Approximate values from a learned model (not first-principles results).

ML-r2SCAN run on NaGaSiO4 (P63), Na and Si on each other's sites, charge: 0 finished: energy to exchange two nearby atoms = 4.5 eV
ML-r2SCAN run on EuMgGe(010) surface (Pnma, No. 62) finished: work function = 2.9 eV
ML-r²SCAN+rVV10 with HSE06 band edges run on TiC (100)/monolayer GaTe contact (remark: this method failed a lab check) finished: electron barrier = 0.9 eV
ML-r2SCAN run on Ti3InB (Pm-3m, No. 221) finished: estimated band gap = 0.0 eV